Calculated results with some random noise added

Formula & Symmetry & Case & Functional & Remark & Result \\
\hline
4H-SiC & - & one Sc atom in place of a host Si atom directly beside the C interstitial & approximate HSE06 & Sc_Si–C_i(+3) can rearrange into a lower defect; Sc_Si–C_i(+3) may not be converged & binding energy (positive if they attract) (Fermi level at the valence band's top) 1.35 eV \\
α-quartz SiO2 & - & interstitial H atom with substitutional Sn on the Si site as its nearest neighbour & approximate HSE06 & - & equilibrium binding energy at mid-gap 0.15 eV \\
wurtzite GaN & - & substitutional O on the N sublattice next to the Ga vacancy & approximate HSE06 & - & binding energy when E_F lies at mid-gap 1.56 eV \\
monoclinic ZrO2 & P21/c & first-neighbour pair formed by Cl substituting for O and substitutional Ga on the Zr site & approximate HSE06 & - & transition level below conduction band (0/-2) 0.76 eV \\
alpha-Al2O3 & R-3c & Si on the Al sublattice immediately neighbouring a vacancy left by a missing Al atom & approximate HSE06 & Si_Al–v_Al(+2) can rearrange into a lower defect; the host may rearrange around Si_Al–v_Al(+2); Si_Al–v_Al can rearrange into a lower defect; the host may rearrange around v_Al(+1); v_Al can rearrange into a lower defect & binding energy for Si_Al(+1) + v_Al(+1) → Si_Al–v_Al(+2) 0 eV \\
polar orthorhombic HfO2 & - & La on the Hf site paired with Sr in place of one Hf atom & approximate HSE06 & - & complex binding energy, La_Hf(-1) + Sr_Hf(-2) → La_Hf–Sr_Hf(-3) -0.26 eV \\
bixbyite Sc2O3 & - & N at a site normally held by O and a single Sc vacancy on neighbouring sites & approximate HSE06 & - & binding energy associated with N_O(0) + v_Sc(-3) → N_O–v_Sc(-3) 0.28 eV \\
zinc-blende GaAs & - & -1 state of F atom at an interstitial site & approximate HSE06 & - & rate-limiting migration barrier (in all three dimensions) 1.55 eV \\
HfZrO4 & Pc & tantalum at a hafnium site, an ordered alloy & approximate HSE06 & - & energy of the +1/0 transition below the conduction band bottom 0.83 eV \\
TiO2 & - & interstitial F atom [+1], anatase & approximate r2SCAN & At the highest saddle the closed shell isn't the lowest electronic state & migration energy (within the (0 0 1) plane) 2.64 eV \\
zircon-type ZrSiO4 & - & P substituting for Si adjacent to substitutional La on the Zr site & approximate HSE06 & - & binding energy, neutral complex from neutral partners 5.58 eV \\
diamond (C) & - & one O atom in place of a host C atom as a nearest neighbour of the As_C substitutional defect & approximate HSE06 & - & energy gain upon As_C(+1) + O_C(0) → As_C–O_C(+1) 1.37 eV \\